None of the values below was calculated or measured; each is a machine-learned estimate of what the named method would yield. Some random noise has been added.

Note that the estimated r²SCAN+rVV10 relaxed adhesion energy (work per area to split the interface, minimized over which surface keeps the impurity) for In(101) in contact with Sr-ended SrVO$_3$(001) across an interface containing a sheet density of 2.7e14 Mn atoms per cm² (remark: this method has passed no lab check, and failed one on pairs that react) is 0.80 J/m2.
For an extra N atom between lattice sites bound to a complex of one vacancy and two Al on adjoining lattice sites in Si-I, we find the estimated hybrid DFT (HSE06) capture energy (drop in energy on adding one neutral interstitial to the neutral cluster) to be 4.8 eV.
What does estimated r²SCAN+rVV10 give for the relaxed work of separation (cost per unit area of detaching the film, with the impurity on the more favourable face) of the V(110)-on-TeO$_2$(101) interface carrying B at 9.3 atoms per nm² (remark: this method failed a lab check: a work of adhesion's change between two substrates)? 3.01 J/m2.
The value we adopt for the estimated hybrid DFT (HSE06) binding energy (positive if they attract) (between neutral defects) of the C-Fe pair (C_N–Fe_i) in c-BN is 5.1 eV.
Method: estimated hybrid DFT (HSE06); property: attachment energy (one extra neutral interstitial joining a neutral cluster, positive if bound); structure: the complex formed when a single Hf interstitial joins the vacancy-centred As3V cluster in germanium; value: about 2.5 eV.
Note that the estimated r²SCAN+rVV10 relaxed interfacial work of separation for Co(0001) bonded to ThO$_2$(111) with a sheet density of 5.3e14 O atoms per cm² in between (remark: this method failed a lab check: a work of adhesion's change between two substrates) is 0.93 J/m2.
If estimated hybrid DFT (HSE06) is used for a complex of Hf at the Si position and an O interstitial defect (Hf$_{Si}$–O$_{i}$) in zincblende SiGe (compositionally ordered alloy), the resulting E$_b$ (neutral defects, > 0 is attractive) is about 1.4 eV.
Question: For interstitial Cu next to interstitial H in diamond cubic Si (Fd-3m), what is the binding energy for neutral defects (isolated defects minus complex) in estimated hybrid DFT (HSE06)? Answer: 0.6 eV.
With exchange and correlation described by estimated hybrid DFT (HSE06), the binding energy Eb for neutral pair from neutral constituents (positive means attraction) for the complex formed by a substitutional Mn atom and a substitutional vanadium atom in silicon-I is about 3.2 eV.
If estimated DFT (r2SCAN) is used for the Pt_i defect at an interface site in the PdSn$_3$/Si(100) stack (remark: an idealized interface), the resulting best-site segregation energy is -3.2 eV.
For a film of Au(111) on YOF(0001) with 10.1 atoms/nm² of C at the interface (remark: this method failed a lab check: a work of adhesion's change between two substrates), estimated r²SCAN+rVV10 gives the relaxed work of separation (impurity left on the energetically preferred surface) as 0.6 J/m2.
For the W–Na complex (W(Ga)–Na(i)) in wurtzite gallium mononitride, the binding energy (positive if they attract) (between neutral defects) at the estimated hybrid DFT (HSE06) level of theory is 0.0 eV.
Turning to Ta at an interstitial site located at the SiGe(100)/CoSi boundary (remark: an idealized interface), the estimated DFT (r2SCAN) energy of segregation (dopant at the optimal interface site minus dopant in the semiconductor) amounts to -3.59 eV.
In this work, the segregation energy per atom (most stable interface position minus a position inside the semiconductor) for Mg on a host lattice site where Ta$_{0.6}$Si$_{0.4}$O$_{2.3}$ meets Si(100) (remark: an idealized interface; a learned potential made the glass) at the estimated DFT (r2SCAN) level is -1.9 eV.
In estimated DFT (r2SCAN), the best-site segregation energy associated with the Hf$_5$Ga$_3$/Si(100) interface with one C atom in place of a host Si atom (remark: an idealized interface) is -1.6 eV.
The work of separation (relaxed, with the impurity staying on whichever surface gives the lower energy) that estimated r²SCAN+rVV10 assigns to OsO$_2$(110) coated with Ir(111), with S at 0.60 monolayer coverage at the boundary (remark: this method has passed no lab check, and failed one on pairs that react) is about 1.3 J/m2.
